Estimates, from a fitted model

ML-estimated lattice constant a [ångströms]:
V1.9Cr1.1Sn (space group Pm-3n) = 5.657
B2 Co1 Cu2 Rh5 (space group #127) = 8.11
Al1 C1 Mn2 (space group #123) = 2.929
ErI5 (space group P6/mmm) = 9.41
Br2 Ge2 Sm1 (space group #139) = 4.566
O6 Pd5 (space group #154) = 6.65
Cs2 F6 V1 (space group #225) = 8.35
B1 Si3 V5 (space group #193) = 7.92
Al0.32In0.68N (space group #186) = 3.626
Mn1 Rb1 Se2 (space group #119) = 4.936
ZnO0.9S0.1 (space group #186) = 3.669
EuCuSn (space group P63mc) = 4.604
Ge1 Hf1 Tb1 (space group #129) = 4.092
Al1 Ge1 Pd1 (space group #189) = 7.00
Bi1 Cu4 Nd1 (space group #216) = 5.713
Al1 Pr1 Sb2 (space group #141) = 6.85
Eu1 Li2 Na1 O9 Se2 (space group #152) = 8.08
Ni0.99Co0.01Sb0.97As0.03S (space group #198) = 6.251
SrH3CN3 (space group P63/m) = 6.62
Ba1 Cs2 Mo2 O8 (space group #166) = 6.36
C6 Cd1 N6 Pb2 (space group #147) = 8.20
Br2 Rb2 Sm1 (space group #139) = 5.747
La2 Mn1 O5 Sn1 (space group #140) = 7.45
Nd0.92Pr0.08Co1.71As2 (space group #139) = 4.052
Ge1 Os2 V1 (space group #225) = 5.883
Ho3Zn3.92Cr4Hg0.08O2 (space group #139) = 6.103
Ta7Te3 (space group R-3m) = 3.635
Y2Ge0.05Si1.62Cd (space group #127) = 7.89
TaGa8Br8 (space group Fm-3m) = 11.11
SnSb0.24Bi1.76Te4 (space group #166) = 4.317
CsRhO2 (space group R-3m) = 4.138
LaCo2 (space group Fd-3m) = 7.30